At the ML-r²SCAN level, ReK4O5 (I4, tetragonal) shows a hole effective mass of 24.5 m₀.

At the ML-r²SCAN+rVV10 with HSE06 band edges level, P63mc CdS(10-10) on P-4m2 Si3Ge(112) [diamond structure (110)] shows a valence band offset (CdS relative to Si3Ge) of -1.52 eV.

At the ML-r²SCAN level, a MoIr3/SiGe(110) Schottky contact shows an energy per unit interface area of 0.48 J m-2.

At the ML-r²SCAN with HSE06's shift level, TiO2-WO3 glass (molar ratio 72:28) (remark: a learned potential made the glass; this method failed a lab check) shows an estimated Tauc gap of 3.97 eV.

At the ML-r²SCAN with HSE06 band edges level, a Nb3Au/Ga2AsSb(001) Schottky contact (remark: this method failed a lab check) shows a Schottky barrier height for electrons of 0.11 eV.

According to ML-r²SCAN+rVV10, Te54Sb35As11 glass (remark: a learned potential made the glass) has a volumetric mass density of 5.80 g/cc.

At the ML-r²SCAN+D3 level, amorphous Sb23As38Se9Te30 (remark: a learned potential made the glass) shows an estimated band gap excluding tail states of 1.07 eV.

According to ML-r²SCAN, a neutral Cr vacancy defect (Vac_Cr) in Mo9Ni9CrMnTi4 (P21/m, monoclinic) (Cr-rich) has a defect formation enthalpy ΔH_f of 1.83 eV.

According to ML-r²SCAN+U, Bi10Ni3Ti5Sr2O30 (P212121, orthorhombic) has an electron band mass of 1.29 m₀.

According to ML-r²SCAN, Ge and Ga on each other's sites in YGaGe2 (Immm) (charge: 0) has a site-exchange energy for two neighboring atoms of 0.44 eV.

According to ML-r²SCAN, a neutral Rh vacancy defect (Vac_Rh) in Rh2PdS4 (I4/mmm, tetragonal) (Rh-rich) has a defect formation enthalpy ΔH_f of 2.14 eV.

According to ML-r²SCAN, a (0001)-oriented surface of MgI2O6 (P3, trigonal) (from the bulk band edges) has an ionization potential (IP) of 6.89 eV.

According to ML-r²SCAN on a learned potential's paths, Ga migration by the interstitial mechanism in CrIrGa2 (Cmcm) (path: the easiest) has a migration energy barrier of 0.42 eV.

At the ML-r²SCAN+rVV10 level, Al0.41Hf0.36Zr0.23O1.13N0.44 glass (remark: a learned potential made the glass) shows a Young's modulus of 158 GPa.

At the ML-r²SCAN level, Mg6CuAu5 (Cmmm) shows an estimated bandgap of 0.00 eV.

At the ML-r²SCAN level, TlBaLaSi3O9 (P-1) shows an electron band mass of 1.31 m₀.

At the ML-r²SCAN+rVV10 level, Si87Ta13 glass (mass density 2.439 g cm⁻³) (remark: a learned potential made the glass) shows a Young's modulus of 129 GPa.

At the ML-r²SCAN+rVV10 with HSE06 band edges level, monolayer MoSSe (S side down) on Fe(100) (remark: this method failed a lab check) shows a Schottky barrier height for electrons of 0.54 eV.

At the ML-r²SCAN+rVV10 level, IrSeF (P63mc) shows a bulk modulus K of 55 GPa.

At the ML-r²SCAN level, KScHInP2O9 (P-1, triclinic) shows a r2SCAN high-frequency relative permittivity of 2.82.

According to ML-r²SCAN+rVV10, Ba(110) on YF3(001) (β-YF3 structure) (remark: this method failed a lab check) has a work of separation (WoS) of 0.82 J m-2.

According to ML-r²SCAN, Yb3Si5 on Ga2AsSb(001) has an energy per unit interface area of 0.27 J m-2.

According to ML-r²SCAN, Pd2SnAg15Zn12 (P1, triclinic) has a shear modulus of 25.1 GPa.

At the ML-r²SCAN+rVV10 with HSE06 band edges level, LiNbO2(0001) deposited on Na2O(110) shows a valence band offset (LiNbO2 relative to Na2O) of 2.52 eV.

According to ML-r²SCAN, ordered Dy3Se0.5S1.5 (Pm, monoclinic) has an electron-phonon resistivity at 300 K of 108 μΩ cm.

At the ML-r²SCAN+rVV10 level, a (010)-oriented surface of AlScTe3 (Cmc21, orthorhombic) shows an ionization potential (IP) of 5.49 eV.

At the ML-HSE06 with spin–orbit coupling level, a Ga0.5625In0.4375As/AlSb0.875As0.125 heterostructure grown on InAs(001) (remark: this method failed a lab check) shows a valence band offset (In0.4375Ga0.5625As relative to AlAs0.125Sb0.875) of 0.06 eV.

According to ML-r²SCAN+rVV10 with HSE06 band edges, Cr2AlC(0001) on top of LaP(100) (remark: this method failed a lab check) has a Schottky barrier height for electrons of -0.45 eV.

According to ML-HSE06 with spin–orbit coupling, Zn0.875Mg0.125S0.9375Te0.0625/GaAs0.4375P0.5625 on InP(001) (remark: this method failed a lab check) has a valence band offset (Zn0.875Mg0.125S0.9375Te0.0625 relative to GaAs0.4375P0.5625) of -0.91 eV.

According to ML-r²SCAN+rVV10 with HSE06 band edges, monolayer ZrS3 on TiSe2 (remark: this method failed a lab check) has a Schottky barrier height for electrons of 0.77 eV.

At the ML-r²SCAN level, amorphous SiO2/HfO2 with an oxide layer of Nb, at 10.9×10¹⁴ cations/cm² (remark: a learned potential made the glass; this method failed a lab check; the HfO2 is largely crystalline) shows a ΔVt of -0.238 V.

At the ML-r²SCAN level, the (112) surface of YPd2Si2 (I4/mmm) shows a work function Φ of 4.34 eV.